Machine-learning estimates, not calculations

InGaAs2, diffusing Si interstitials, q = -2, ordered zinc-blende | ML-estimated r2SCAN | migration barrier: 0.82 eV
ZrO2, interstitially diffusing Ga carrying total charge -1, tetragonal | ML-r2SCAN | migration enthalpy: 1.19 eV
LaAlO3 (space group R-3c), As migration by the interstitial mechanism, rhombohedral, charge +3 | ML-estimated r2SCAN | migration barrier: 1.85 eV
LiTaO3 (space group R3c), interstitial Fe atom, q = +2, rhombohedral | ML-r2SCAN | rate-limiting migration barrier: 1.81 eV
SiC (space group F-43m), interstitial Cl atoms [+3], 3C | ML-predicted r2SCAN | migration enthalpy: 2.63 eV
Au, As_Au with a neighbouring V_Au, fcc | surrogate r2SCAN | kinetic barrier to long-range diffusion: 0.33 eV
ZnS (space group F-43m), Te on the S site paired with a S vacancy with charge +2, zinc-blende | ML-estimated r2SCAN | hopping barrier for long-range diffusion: 2.02 eV
polar orthorhombic HfO2, vacancy-assisted Fe on Hf sites (with V_Hf), q = 0 | ML-predicted r2SCAN | migration barrier: 2.86 eV